Surrogate-model predictions for materials that may not exist (not calculations).

Crystal, Symmetry, Case, Method, Remark, Result
amorphous Ge60Zr27Si13 oxide, -, -, ML-r²SCAN+rVV10, a learned potential made the glass, density 4.02 g/cm3
orthorhombic SrCaMnS3, "Cmcm, no. 63", (110) face, ML-r2SCAN meta-GGA, -, surface energy per unit area 0.63 J m-2
MnTe6Sn, P4/mmm, -, ML-r2SCAN meta-GGA, -, estimated VBM–CBM gap 0.00 eV
film of KMgF3(100) on Ba2PdF6(100), -, -, ML-r²SCAN+rVV10 with HSE06 band edges, -, hole barrier from KMgF3 into Ba2PdF6 -2.30 eV
cubic BaO (barium monoxide), "Fm-3m, no. 225", -, ML-r²SCANh, -, static dielectric constant κ 54.6
Ge3Ir2S3, R-3, H on S's site, ML-HSE06 hybrid DFT, further charges may be stable, (0/-1) level relative to the valence band maximum 0.46 eV
β-tungsten, -, dilute As dopant, ML-r2SCAN meta-GGA, -, ΔH_sol (elemental solute reference) 1.48 eV
K3BAs2, C2/c, interstitial H, ML-DD-RSH-CAM, further charges may be stable, (0/-1) level relative to the valence band maximum 1.58 eV
hexagonal MoMn2, "P6_3/mmc, no. 194", -, ML-GGA-PBEsol, -, estimated VBM–CBM gap 0.00 eV
a-(SnO2)0.817(SiO2)0.108(Ga2O3)0.038(In2O3)0.038, -, -, ML-r²SCAN+rVV10, a learned potential made the glass, density 6.12 g/cm3
Nb3Tl/a-HfSiO4, -, -, ML-r2SCAN meta-GGA, a learned potential made the glass; this method failed a lab check, WF_eff 4.20 eV
monoclinic Cu2CdGeS2O2, "C2, no. 5", In substituting for Cd, ML-r²SCAN+rVV10 with HSE06 band edges, further charges may be stable, (+1/0) level relative to the valence band maximum 1.29 eV
tetragonal LaVO4 (lanthanum vanadate), "I4_1/amd, no. 141", -, ML-r²SCANh, -, formation enthalpy -3.30 eV per atom
tetragonal BrIn2Ga2Sb2PSe2, "I-4m2, no. 119", (116) face, ML-r²SCAN+rVV10, -, surface energy per unit area 0.53 J m-2
In0.5625Al0.0625Ga0.375As/In0.1875Al0.8125As0.4375Sb0.5625 on InP(001), -, -, ML-HSE06 + SOC, this method failed a lab check, electron barrier from In0.5625Al0.0625Ga0.375As into In0.1875Al0.8125As0.4375Sb0.5625 0.93 eV
Cs2Rb3H5, C2/m, -, ML-r²SCAN+rVV10, -, shear modulus G 7.4 GPa